These notes report only estimates from a machine-learned model of what the named methods would give, not calculations or measurements. Some random noise has been added.

Result for a layer of Al$_{3}$Sc (111) on a substrate of AlF$_{3}$ (01-12) with F at a coverage of 0.20 ML sandwiched between them (remark: not checked against measurements), ML-r²SCAN level, work of separation after relaxation: 0.87 J m⁻².
Within ML-HSE06, the interstitial trapping energy (energy before capture minus energy after, neutral charge states throughout) for diamond cubic elemental silicon containing interstitial Ta attached to the dopant-decorated vacancy Ge3V comes to about 3.0 eV.
According to ML-HSE06, the binding energy of the complex for neutral pair from neutral constituents (positive if bound) for the Br-Cr pair (Br_O–Cr_i) in hexagonal La2O3 equals 0.1 eV.
Applied to ReB$_{2}$ (10-10) coated with Al (001), with 10.8 atoms/nm² of Zr at the boundary (remark: this method has passed no lab check, and failed one on pairs that react), ML-r2SCAN+rVV10 gives the work of separation (relaxed separated slabs minus the joined interface, per unit area, with the impurity on its preferred side) as about 3.8 J m⁻².
This section concerns the Cr_i defect bound to a vacancy decorated with four S on adjacent substitutional sites in diamond cubic Si (Fd-3m) (remark: all defects neutral), whose stepwise interstitial binding energy in ML-HSE06 is 0.2 eV.
ML-HSE06 puts the total binding energy (neutral cluster relative to all its separate neutral parts, positive if bound) for the vacancy-dopant cluster TeP3V in germanium at about 6.65 eV.
In the ML-r²SCAN description of Li (110) on Nb-terminated NbB$_{2}$ (0001) with S at a coverage of 0.20 ML where the two meet (remark: not checked against measurements), the work of separation (relaxed separated slabs minus the joined interface, per unit area, with the impurity on its preferred side) is about 1.9 J m⁻².
The ML-r²SCAN functional places the interfacial dopant segregation energy for the Mn_i defect placed at the PdGe-on-Si (111) interface (remark: an idealized interface) at -1.89 eV.
As for Os (0001) on tetragonal zirconia-structured HfO$_{2}$ (101) with F at an areal density of 13.4 nm^-2 where the two meet (remark: this method failed a lab check: a work of adhesion's change between two substrates), the work of separation (relaxed, with the impurity staying on whichever surface gives the lower energy) with ML-r2SCAN+rVV10 comes out at 1.5 J m⁻².
Here the interfacial segregation energy (energy at the preferred interface site, taking the semiconductor interior as zero) for an interface between Ru$_{2}$Si and SiGe (110) containing a single Zn interstitial (remark: an idealized interface) is given by ML-r²SCAN as -1.9 eV.
Next is the Bi (0001)/MgB-terminated MgB$_{2}$ (10-14) interface with 2.00 ML of F (remark: this method has passed no lab check, and failed one on pairs that react), where ML-r2SCAN+rVV10 puts the relaxed separation work at 0.3 J m⁻².
Going by ML-HSE06, the binding energy (positive if they attract) (between neutral defects) for F in an interstitial position neighboring a Li-for-Ga substitution in CuAu-I ordered In0.5Ga0.5As (long-range-ordered alloy) should be 0.8 eV.
ML-r²SCAN puts the segregation energy (final minus initial energy as the dopant leaves the semiconductor interior for the best interface site) for an interstitial Co atom at the junction of VSi$_{2}$ and Si (110) (remark: an idealized interface) at -2.7 eV.
Property: segregation energy (negative when the best interface site is more stable than a site inside the semiconductor); system: an extra Ni atom between lattice sites at the interface that Ge (001) forms with VSi$_{2}$ (remark: an idealized interface); ML-r²SCAN value: -2.1 eV.
We report the ML-r²SCAN impurity-modified work of separation for the Ru (0001)/baddeleyite-structured HfO$_{2}$ (001) interface with F at a coverage of 0.46 ML (remark: not checked against measurements) as about 1.80 J m⁻².
We consider the Mn_i defect at the buried interface of HfH$_{2}$-covered Si (111) (remark: an idealized interface), for which the ML-r²SCAN energy of segregation (dopant at the optimal interface site minus dopant in the semiconductor) is about -1.7 eV.
